Estimates for ideal, clean interfaces

Compound & Functional & Remark & Work of separation [J/m²] \\
\hline
tetragonal SnO2(100) on a hexagonal GaN(10-10) substrate & estimated r²SCAN+rVV10 & - & 0.9 \\
Immm V3B4(110) on I4/mmm Bi2O2Te(103) & estimated r²SCAN+rVV10 & this method failed a lab check: work of separation & 1.9 \\
fcc Co(111) on an orthorhombic BaBr2(101) substrate & estimated r²SCAN+rVV10 & this method failed a lab check: work of separation & 0.63 \\
AgMg(110) coating on anti-CdI2-type Nb2C(01−11) & estimated r²SCAN+rVV10 & this method has passed no lab check, and failed one on pairs that react & 2.32 \\
monoclinic CuAl(11-2) on a bcc Mo(110) substrate & estimated r²SCAN+rVV10 & - & 4.11 \\
hexagonal Re(0001) on an orthorhombic Cr3C2(001) substrate & estimated r²SCAN+rVV10 & - & 5.2 \\
Be(0001) on Si-ended La2SiO5(010) (X1 oxyorthosilicate structure) & estimated r²SCAN+rVV10 & this method failed a lab check: a work of adhesion's change between two substrates & 0.77 \\
orthorhombic Sr2Ge(010) on a cubic Li2Te(111) substrate & estimated r²SCAN+rVV10 & - & 0.71 \\
anti-ThCr2Si2-type La2BiO2(103) on a monoclinic ZrTe3(001) substrate & estimated r²SCAN+rVV10 & - & 0.8 \\
TiO2(100) (P4_2/mnm) on an ε-ZnO2H2(010) substrate & estimated r²SCAN+rVV10 & - & 1.23 \\
AuCu3-type TmIn3(111) on a cubic KBr(100) substrate & estimated r²SCAN+rVV10 & this method failed a lab check: work of separation & 0.37 \\
cubic Li2S(111) on an InSe(0001) (P6_3/mmc) substrate & estimated r²SCAN+rVV10 & - & 0.33 \\
trigonal SrMg2As2(10-11) on a tetragonal HfO2(001) substrate & estimated r²SCAN+rVV10 & - & 0.8 \\
cubic FeNi3(110) on a cubic InP(110) substrate & estimated r²SCAN+rVV10 & this method failed a lab check: work of separation & 2.91 \\
cubic TbHg(110) on an α-Pt2Si(100) substrate & estimated r²SCAN+rVV10 & - & 2.99 \\
Pm-3m BaNbO3(110) on Fm-3m Li2Te(111) & estimated r²SCAN+rVV10 & this method failed a lab check: work of separation & 0.67 \\
tetragonal ZnF2(100) on an orthorhombic KO(110) substrate & estimated r²SCAN+rVV10 & - & 1.22 \\
Fm-3m ThN(100) on P4/mmm MnIr(112) & estimated r²SCAN+rVV10 & - & 2.84 \\
Mg(0001) on MoO2(−101) (tugarinovite structure) & estimated r²SCAN+rVV10 & this method has passed no lab check, and failed one on pairs that react & 2.07 \\
Pnma NiGe(011) on Pmn21 Cu2MgSiSe4(010) & estimated r²SCAN+rVV10 & this method failed a lab check: work of separation & 0.72 \\
rhombohedral HgIn(11-20) on a hexagonal Ru7B3(10-10) substrate & estimated r²SCAN+rVV10 & - & 2.55 \\
fcc Ni(111) on an orthorhombic PdP2O6(010) substrate & estimated r²SCAN+rVV10 & this method failed a lab check: work of separation & 0.92 \\
hexagonal WN(0001) on a cubic RuGe(100) substrate & estimated r²SCAN+rVV10 & this method failed a lab check: work of separation & 4.67 \\
bcc Cs(110) on a bcc Ta(110) substrate & estimated r²SCAN+rVV10 & - & 0.78 \\
trigonal Zr5Te6(10-10) on a hexagonal Ti(10-10) substrate & estimated r²SCAN+rVV10 & - & 2.54 \\
P4/mmm PdHg(101) on Fm-3m PbS(100) & estimated r²SCAN+rVV10 & this method failed a lab check: work of separation & 0.93 \\
cubic AuZn(110) on a rhombohedral RbTbS2(10-14) substrate & estimated r²SCAN+rVV10 & this method failed a lab check: work of separation & 0.81 \\
V(110) coating on C49-type ZrSi2(001) & estimated r²SCAN+rVV10 & this method has passed no lab check, and failed one on pairs that react & 3.86 \\
cubic ScAl3(100) on a cubic Ca(100) substrate & estimated r²SCAN+rVV10 & - & 1.76 \\
I4/mmm In(101) on P63mc MoN(10-10) & estimated r²SCAN+rVV10 & - & 1.54 \\
cubic Cu3Au(100) on a rhombohedral RbSmO2(0001) substrate & estimated r²SCAN+rVV10 & this method failed a lab check: work of separation & 0.46 \\
Rh(001) on Ti-ended Ti3AlC2(0001) (312 MAX structure) & estimated r²SCAN+rVV10 & this method has passed no lab check, and failed one on pairs that react & 6.29 \\